Estimates, from a fitted model

For each compound: ML-estimated Debye temperature [K]; ML-estimated bulk modulus [GPa]
Er1 Sc1 Si1, 347 78
B3 Sc1, 993 185
Zn18PS15I3Cl6, 244 38.3
C4 Cu4 Hf7 Se3, 337 158
Al₁.₀₁Co₀.₁₂₃₈Pt₀.₃₇₁₂Ni₀.₄₉₅, 395 183
Ir1 Sn6, 220 75
hexagonal Ti₀.₉₄Ru₀.₀₆B₁.₉₇ [No. 191], 1144 248
Ni3 O4, 524 168
H2 Sn1 Y3, 344 72
La₀.₃Er₀.₇Co₂Ge₂, 375 121
Cu1 I2, 134 17.6
Pd5 Yb1, 259 148
Cs2TlFe5Hg3Se12, 154 26.4
CuSn2As2, 229 63
Pd2 Yb1, 213 133
C3 Hf4 Si1, 470 203
Al1 Pt2 Ti1, 237 202
cubic Fe2 Mn2 O7 [No. 227], 600 201
RbOs2Cl6, 152 22.9
Sr3Al9GePt4, 323 98
Al2 Co3, 528 165
Sn₀.₈Ge₀.₂, 214 52
Lu1 Ni4 Tl1, 273 145
Zr₂Ni₀.₉Fe₀.₁, 227 112